ML-r2SCAN gives amorphous SiO2/HfO2 with an oxide layer of Tm (remark: a learned potential made the glass; this method failed a lab check; the HfO2 is largely crystalline) a gate threshold voltage shift of -0.244 V.